formula  symmetry  functional  volume [Å³/atom]
Mg3ZrGa4S11  P1  ML-r2SCAN  22.5
Ba8RhZn2  C2/m  ML-r2SCAN+rVV10  47.3
Dy10Mn9Tc6H35  P-6m2  ML-r2SCAN  9.84
Rb2Na3Br5  C2/m  ML-r2SCAN+rVV10  31.5
manganese cobaltite  P4_122  ML-r2SCAN+U  10.21
Tc4Cu2Ir3  C2/m  ML-r2SCAN  13.7
Ge4MgBi2  I-42d  ML-r2SCAN+rVV10  27.4
SrGe3Se4  R-3m  ML-optB86b-vdW  24.7
Au6RhGa  R-3  ML-r2SCAN  17.0
AuCu2Al7  P4/mnc  ML-r2SCAN  15.9
LiCa3Mg5As5S  P3m1  ML-HSEsol  22.0
Y5Sc3V4In3  P63mc  ML-r2SCAN  23.8
La2Rh  R-3m  ML-r2SCAN  33.1
Tm4Mg2Si4Se3O13  I4_1/amd  ML-r2SCAN  13.5
La2MnCo7Si7Os  Fddd  ML-r2SCAN  14.0
TlAgHfTe3  Pnma  ML-r2SCAN+rVV10  29.4
Y3SnN2  Pmmn  ML-r2SCAN+rVV10  19.9
Ti4CTe2  I4/mmm  ML-r2SCAN+rVV10  18.0
ordered LaSb0.25P0.75  Pmmm  ML-r2SCAN+rVV10  29.4
Cu8Zn4TcSi3Te8Se8  C2  ML-r2SCAN+rVV10  23.5
TlSc3Se5  P2_1/m  ML-r2SCAN+rVV10  25.3
FeCo4Au3  C2/m  ML-r2SCAN  13.7
Ti2AsO2  I4/mmm  ML-r2SCAN  13.1
Sr3NdSn4O12  Pc  ML-r2SCAN+rVV10  13.3
Tl2CoCl4  P2_1/m  ML-r2SCAN+U  28.9
Ca5La15Ga3Si9  Cmcm  ML-r2SCAN  29.5
YSiAu2  I4/mmm  ML-r2SCAN  19.5
CuV3Al9  I-4  ML-r2SCAN  14.9
Li3Ce2MnSe6  C2/m  ML-r2SCAN  23.0
Cr5Cu11Ga8  P-42m  ML-r2SCAN  13.3
Y8Ba3Te4S  R-3m  ML-r2SCAN+rVV10  33.0
Rb6HBrCl3F  P2_1  ML-r2SCAN+rVV10  32.0